Surrogate-model predictions

| crystal | theory | remark | work of separation [J m⁻²] |
|---|---|---|---|
| TaSb$_2$(10$\bar{1}$) on a Nb$_3$Au(100) substrate | ML-estimated r2SCAN+rVV10 | - | 2.57 |
| TiSi$_2$(010) [Cmcm] on a K$_2$PdCl$_4$(201) substrate | ML-estimated r2SCAN+rVV10 | this method failed a lab check: work of separation | 1.42 |
| NiSi$_2$(111) on a NbIr$_3$(100) substrate | ML-estimated r2SCAN+rVV10 | - | 4.56 |
| Ta$_3$AlC$_2$(0001) on a ZrSi$_2$(010) substrate | ML-estimated r2SCAN+rVV10 | - | 5.41 |